README: all listed values are machine-learned estimates of what the stated method would give and should not be cited as calculations or measurements. Some random noise has been added.

According to surrogate DFT-r2SCAN, the relaxed work of separation (cost per unit area of detaching the film, with the impurity on the more favourable face) for the NiAl(110)/MoSi2(001) interface after the addition of 1.3e15 atoms/cm² of C (remark: not checked against measurements) equals 0.8 J m⁻².
For the Ru(0001)/LiAlO2(100) junction incorporating 13.5 atoms of Si per square nanometre (remark: this method failed a lab check: a work of adhesion's change between two substrates), the relaxed separation energy per unit area at the surrogate r2SCAN+rVV10 level of theory is 0.8 J m⁻².
Note that the surrogate r2SCAN+rVV10 interfacial work of separation for Ag(111) in contact with C49-type TiSi2(001) across an interface containing an amount of F equivalent to 1/4 ML (remark: this method has passed no lab check, and failed one on pairs that react) is 1.38 J m⁻².
The entry for MoB2(10-14) covered first with C at a coverage of 0.62 ML and then with Pd(111) (remark: this method has passed no lab check, and failed one on pairs that react) records the surrogate r2SCAN+rVV10 work of separation after relaxation as 3.1 J m⁻².
The relaxed interfacial work of separation obtained with surrogate r2SCAN+rVV10 for Au(111) in contact with TaSi2(11-21) across an interface containing 3.5 atoms of B per square nanometre (remark: this method has passed no lab check, and failed one on pairs that react) is 2.54 J m⁻².
Using surrogate r2SCAN+rVV10, we find that the interfacial work of separation for YF3(010) covered first with Cr at a coverage of 0.33 ML and then with Pt(111) (remark: this method failed a lab check: a work of adhesion's change between two substrates) is 0.5 J m⁻².
